Every entry in this file is a machine-learned estimate of what the listed functional would return, not a calculated or measured result. Some random noise has been added.

The ML-r2SCAN prediction for the segregation energy (energy change on moving the dopant from inside the semiconductor to its most stable interface site) of Se on a host lattice site at an interface site in the Fe3Si (D03)/SiGe(110) stack (remark: an idealized interface) is -2.36 eV.
The bulk-to-interface segregation energy for an interstitial S atom at the Yb3Ge5/Si(111) interface (remark: an idealized interface), according to ML-r2SCAN, is about -0.9 eV.
Checked the ML-r2SCAN segregation energy (minimum dopant energy over interface sites minus its energy within the semiconductor) for Li on Si(001) with one Pt atom in an interstitial position at the interface (remark: an idealized interface) and got about -2.5 eV.
Result for the As-on-Si substitution at the Si(110) face beneath a layer of Ga (remark: an idealized interface), ML-r2SCAN level, dopant segregation energy: about -0.9 eV.
Applied to Be on the Ge sublattice where ZrZn meets Ge(110) (remark: an idealized interface), ML-r2SCAN gives the interfacial segregation energy as about -1.41 eV.
For the segregation energy (energy change on moving the dopant from inside the semiconductor to its most stable interface site) of Be substituting for Si sitting between the Nb3Rh film and the SiGe(110) surface (remark: an idealized interface), ML-r2SCAN yields -1.06 eV.
Within the ML-r2SCAN approximation, the segregation energy (dopant energy at the best interface site minus that inside the semiconductor) for ZrGe2 (C49) on SiGe(110) with the Li_i defect at the interface (remark: an idealized interface) takes the value -1.0 eV.
In the case of an interstitial Fe atom at the junction of Ag3Sn (relaxed from COD 9011118) and Si(001) (remark: an idealized interface), the segregation energy from ML-r2SCAN is -1.20 eV.
ML-r2SCAN puts the interface segregation energy for Mg on the Si sublattice at the interface of Si(111) with an overlayer of TaN (remark: an idealized interface) at -4.3 eV.
With exchange and correlation described by ML-r2SCAN, the interfacial dopant segregation energy for the Li interstitial at the Si(111) face beneath a layer of Pt (remark: an idealized interface) is about -0.8 eV.
Question: For a single Pd interstitial at the interface between TaB2 (AlB2 type) and Si(001) (remark: an idealized interface), what is the best-site segregation energy in ML-r2SCAN? Answer: about -2.00 eV.
Question: For the amorphous TiO2/Si(001) interface with an extra F atom between lattice sites (remark: an idealized interface; a learned potential made the glass), what is the segregation energy in ML-r2SCAN? Answer: -2.44 eV.
Going by ML-r2SCAN, the interfacial segregation energy (energy at the preferred interface site, taking the semiconductor interior as zero) for a single Al atom replacing Ge at the Tl (hcp)/Ge(001) interface (remark: an idealized interface) should be -0.3 eV.
ML-r2SCAN segregation energy per dopant atom for an extra F atom between lattice sites sitting between the YIn film and the Si(111) surface (remark: an idealized interface): about -3.2 eV.
